# Output of a DFT surrogate (not calculations)

[ML-HSE06 hybrid DFT] Y2SeS2 in P-1: electronic permittivity = 5.60
[ML-r²SCAN and r²SCAN+rVV10] RbClO2·3H2O in P-1: electronic permittivity = 2.23